Properties predicted by machine learning for real and hypothetical materials (not calculations).

Al2O3-HfO2-Lu2O3 glass (39.8 mol% Al2O3 and 10.5 mol% Lu2O3, balance HfO2) by ML-r²SCAN+rVV10 (remark: a learned potential made the glass) → density 6.57 g/cm³